According to ML-r2SCAN+rVV10 with HSE06 band edges, the 1T-TaSe2–WSi2N4 monolayer interface (remark: this method failed a lab check) has a Schottky barrier Φ_n of 2.01 eV.
According to ML-r2SCAN+rVV10 with HSE06 band edges, the PtTe–antimonene monolayer interface (remark: this method failed a lab check) has a Schottky barrier Φ_n of 1.11 eV.
According to ML-r2SCAN+rVV10 with HSE06 band edges, the Ru(0001)–InSe monolayer interface (remark: this method failed a lab check) has a Schottky barrier Φ_n of 0.46 eV.
At the ML-r2SCAN+rVV10 with HSE06 band edges level, the Ru(11-20)–antimonene monolayer interface (remark: this method failed a lab check) shows a Schottky barrier Φ_n of 1.01 eV.